Estimated by a model fitted to DFT

With ML-HSE06, we obtain for the 1NN complex of Cd at a site normally held by Hf with substitutional Ti on the Hf site in HfO2 (Pca21) a neutral binding energy of 0.39 eV.